Properties predicted by machine learning:

Calculations on NiSi3P4 in Pmn21 with ML-DFT-r2SCAN yield a longitudinal d_max of 3.5 pC/N. With ML-DFT-r2SCAN, we obtain for Cs₃Ga₆H₁₂Se₄Cl in P6₃mc, hexagonal a longitudinal d_max of 3.6 pC/N.